{"formula": "(210) BiInO2 surface", "sg": "No. 11", "xc": "ML-r2SCAN+rVV10", "surface energy [J/m^2]": 0.79}